A fitted model's guesses for possibly hypothetical materials (not simulated directly)

Crystal  Symmetry  Method  Result
tetragonal Lu3Fe4Si6Pd8  P4/mmm  ML-r2SCAN meta-GGA  unscreened plasma frequency 2.22 eV
trigonal SnAu6La2  P-3m1  ML-r2SCAN meta-GGA  unscreened plasma frequency 4.11 eV
cubic Ag2Ga11Al6Mg2  Im-3m  ML-r2SCAN meta-GGA  unscreened plasma frequency 6.54 eV
monoclinic Ir2Ge5  C2/c  ML-r2SCAN meta-GGA  unscreened plasma frequency 3.14 eV
orthorhombic Al3Ni5Ge2  Cmcm  ML-r2SCAN meta-GGA  unscreened plasma frequency 4.48 eV
orthorhombic TcMoGe  Pnma  ML-PBEsol, from the Fermi surface  mean plasma frequency 3.55 eV
tetragonal Y12Co3Si4Pd2W  P4/mmm  ML-r2SCAN meta-GGA  unscreened plasma frequency 2.06 eV
monoclinic Sc2ZrMg4Sr  Pm  ML-r2SCAN meta-GGA  unscreened plasma frequency 2.29 eV
orthorhombic Cu6GaSi  Pnnm  ML-r2SCAN meta-GGA  unscreened plasma frequency 7.06 eV
monoclinic Sc2Ta4Si3Sn6  C2/m  ML-r2SCAN meta-GGA  unscreened plasma frequency 3.02 eV
ZrTi4Al5  P4/mmm  ML-r2SCAN meta-GGA  unscreened plasma frequency 3.89 eV
tetragonal La5Ga7P3Pd10  P4/mmm  ML-r2SCAN meta-GGA  unscreened plasma frequency 3.43 eV
tetragonal MoCu2Fe3V4Nb2  P4/mmm  ML-r2SCAN meta-GGA  unscreened plasma frequency 3.35 eV
tetragonal Ga8CoLu2  P4/mmm  ML-r2SCAN meta-GGA  unscreened plasma frequency 5.09 eV
tetragonal Au9Ag2Pd  P4/mmm  ML-r2SCAN meta-GGA  unscreened plasma frequency 7.23 eV
orthorhombic Mg5Pr2Ge  Cmcm  ML-r2SCAN meta-GGA  unscreened plasma frequency 2.42 eV
rhombohedral Cr3V8BeC10  R-3m  ML-r2SCAN meta-GGA  unscreened plasma frequency 2.46 eV
orthorhombic Ni4TiAl2Si4  Immm  ML-r2SCAN meta-GGA  unscreened plasma frequency 3.11 eV
cubic SnRhCoAl  F-43m  ML-r2SCAN meta-GGA  unscreened plasma frequency 4.94 eV
orthorhombic Pd5In2Sb4  Cmce  ML-r2SCAN meta-GGA  unscreened plasma frequency 3.83 eV
orthorhombic Au3Al11Ti3La2  Ibam  ML-r2SCAN meta-GGA  unscreened plasma frequency 2.20 eV
CrAs2  C2/c  ML-r2SCAN meta-GGA  unscreened plasma frequency 2.17 eV
cubic ZnMgPuY  F-43m  ML-r2SCAN meta-GGA  unscreened plasma frequency 1.97 eV
Sr3RuPt4  P4/mmm  ML-r2SCAN meta-GGA  unscreened plasma frequency 3.66 eV